## LaGa2/GaAs(110) Schottky junction
ML-DFT-r2SCAN results
specific interfacial energy: 0.3 J m⁻²

## tetragonal Zn2SnSiAs4 (I-4, No. 82), point defect H_i, in the growth that favours it most
ML-r2SCAN with HSE06 band edges results
remark: further charges may be stable
ΔHf (EF = E_VBM + Eg/2): 1.8 eV

## Fm-3m Au(100) on Ia-3 Dy2O3(110)
ML-r2SCAN+rVV10 results
remark: this method failed a lab check
separation work: 1.1 J m⁻²

## a-Pr0.9Lu0.1O1.5 on top of Si
ML-r2SCAN with hybrid band edges results
remark: a learned potential made the glass; this method failed a lab check; 4f levels left out
conduction-band offset (Pr0.9Lu0.1O1.5 minus Si): 1.6 eV

## orthorhombic In6Ga2NF15 (Fmmm, No. 69)
ML-DFT-r2SCAN results
electronic contribution to the dielectric constant from r2SCAN: 3.2

## cubic TiNb2C2 (Im-3m, No. 229)
ML-DFT-r2SCAN results
shear modulus G: 132 GPa

## tetragonal Ba3SiP2Pb2S12 (P-4n2, No. 118)
ML-DFT-r2SCAN results
electronic dielectric constant: 5.5

## Ba2Al2IClO12 (Pc), (010) surface
ML-DFT-r2SCAN results
surface energy γ: 0.8 J m⁻²

## amorphous Te56Sc44 oxide
an ML model of a learned potential results
ρ: 4.4 g cm⁻³

## PrPd5Al2 (I4/mmm)
ML-DFT-r2SCAN results
remark: 4f levels left out
estimated E_gap: 0.0 eV

## K2Ni(AsO4)F (P-1)
ML-r2SCAN+U results
formation enthalpy: -1.9 eV/atom

## tetragonal MgFeInSe4 (I-4, No. 82)
ML-DFT-HSE06 results
electronic dielectric constant: 6.2